Rough figures, taken from calculations and perturbed at random

beta-Ga2O3 in C2/m, indium–calcium complex (In_Ga–Ca_Ga) by approximate DFT-HSE06 → binding energy (positive if they attract) (Ca_Ga(-1) + In_Ga(0) → Ca_Ga–In_Ga(-1)) -0.34 eV
monoclinic ZrO2 in P21/c, tantalum–carbon complex (Ta_Zr–C_O) by approximate DFT-HSE06 → binding energy (positive if they attract) (Fermi level at the conduction band's bottom) 0.15 eV
wurtzite GaN in P63mc, Cd on Ga's site next to Cd on Ga's site by approximate DFT-HSE06 → binding energy (positive if they attract) (between neutral defects) -0.09 eV
baddeleyite-type HfO2, scandium–indium complex (Sc_Hf–In_Hf) by approximate DFT-HSE06 → binding energy (positive if they attract) (In_Hf(-1) + Sc_Hf(-1) → In_Hf–Sc_Hf(-2)) -0.28 eV